Estimates from a network trained on simulations for materials that may not exist

## ZnBeHf2N4 (I-4)
ML-r²SCAN+rVV10 results
incompressibility: 167 GPa

## junction between SrSnO3 and Sr0.5Ba0.5ZrO3, coherently strained to (001)-oriented K0.5Na0.5Ta0.75Nb0.25O3
an ML model of a dielectric-dependent hybrid+SOC results
remark: this method failed a lab check
E_c(second layer) - E_c(first layer): 1.27 eV

## CsCuMgS2 (I-4m2)
ML-r2SCAN meta-GGA results
effective mass of a hole (m*_h): 1.86 m0

## ReGa2Ge (P4_2/mnm), (100) slab, from the bulk band edges
ML-r2SCAN meta-GGA results
ionization energy: 4.64 eV

## YbTh31 (Pm-3m)
ML-r2SCAN meta-GGA results
formation energy from the elements: 0.03 eV atom⁻¹

## CsRb2LaF6 (C2/m)
ML-r2SCAN meta-GGA results
high-frequency dielectric constant ε_∞ (r2SCAN): 2.03

## junction between Mg0.5Cd0.5Se0.5Te0.5 and Ga0.875In0.125Sb, coherently strained to (001)-oriented AlSb
ML-HSE06+SOC results
remark: this method failed a lab check
E_v(first layer) - E_v(second layer): -1.37 eV

## AgBi3Te5 (C2/m), (010) slab, from the bulk band edges
ML-r2SCAN meta-GGA results
ionization energy: 4.75 eV

## Ba4IrO7 (C2)
ML-HSE06 hybrid DFT results
predicted bandgap energy: 2.06 eV

## HgUO4 (C2/c), (110) surface
ML-r2SCAN meta-GGA results
surface formation energy: 0.47 J/m^2

## SiTeS (I2_12_12_1)
ML-r²SCAN+rVV10 results
incompressibility: 24.9 GPa

## NbV3O10 (P-4m2)
ML-r2SCAN meta-GGA results
high-frequency dielectric constant ε_∞ (r2SCAN): 5.56

## Hf6MnGa2 (P-62m), (11-20) slab
ML-r2SCAN meta-GGA results
surface formation energy: 1.91 J/m^2

## Ho (P6/mmm), isolated Si solute atom
ML-r2SCAN meta-GGA results
ΔH_sol (elemental solute reference): -1.07 eV

## InAs(001) contacted by NbNi3
ML-r²SCAN with HSE06 band edges results
remark: this method failed a lab check
n-SBH: -0.33 eV

## BaIrV2O8 (Ccce)
ML-r2SCAN meta-GGA results
incompressibility: 70 GPa

## Ag2Be2SnS5 (Pna2_1), (100) slab, from the bulk band edges
ML-HSE06 hybrid DFT results
ionization energy: 6.42 eV

## MgIn2SiSb4 (P-42m)
ML-r²SCAN+rVV10 results
incompressibility: 47.0 GPa

## glassy bismuth silicon calcium oxide (Bi0.86Si0.08Ca0.06O1.51)
ML-r²SCAN with HSE06's shift results
remark: a learned potential made the glass; this method failed a lab check
predicted Tauc bandgap E_g: 3.14 eV

## Ag(110)/MgSiN2(010) interface
ML-r²SCAN+rVV10 results
remark: this method failed a lab check
W_sep: 1.09 J/m^2

## Y2AuCu (Fm-3m)
ML-r²SCAN+rVV10 results
incompressibility: 90 GPa

## SmAl3O6 (R-3), oxygen-site nitrogen (N_O)
ML-r²SCAN with HSE06 band edges results
remark: further charges may be stable; 4f levels left out
(0/−) thermodynamic transition level above the valence band edge: 2.25 eV

## Ba3Ca2Ag2 (C2/m)
ML-r2SCAN meta-GGA results
bare plasma frequency ω_pl: 2.17 eV

## MnScInAlO6 (P3m1), (11-20) slab
ML-r2SCAN meta-GGA results
ionization energy: 5.20 eV

## CuAgIn2Se4 (R-3m)
ML-r2SCAN meta-GGA results
rigidity modulus: 19.6 GPa

## Sr2Y2Mg2Zn6O13 (P1), yttrium antisite on the strontium site (Y_Sr)
ML-HSE06 hybrid DFT results
remark: further charges may be stable
(+/0) thermodynamic transition level above the valence band edge: 3.80 eV

## KRaBiWO6 (F-43m)
ML-DD-r²SCANH with spin-orbit coupling results
predicted bandgap energy: 3.18 eV

## amorphous Mg49La27As24 oxide
ML-HSE06 hybrid DFT results
remark: a learned potential made the glass
predicted electronic band gap taking tail states into account: 4.86 eV

## CaPb4O10 (Pmm2), Ca–Pb exchange defect, charge: 0
ML-r²SCAN+U results
defect formation energy E_form of a closely spaced antisite pair: 0.66 eV

## glassy AlSiBON (23.3 at.% Al, 10.2 at.% Si, 7.4 at.% B, 44.3 at.% O and 14.8 at.% N)
ML-r²SCAN+rVV10 results
remark: a learned potential made the glass
elastic modulus: 139 GPa

## Ibam SiS2(110) on Fm-3m KBr(110)
ML-r²SCAN+rVV10 results
remark: this method failed a lab check
W_sep: 0.13 J/m^2

## Ca3Zn3W2O12 (Ia-3d), zinc antisite on the calcium site (Zn_Ca)
ML-r²SCAN with HSE06 band edges results
remark: further charges may be stable
(+/0) thermodynamic transition level above the valence band edge: 1.06 eV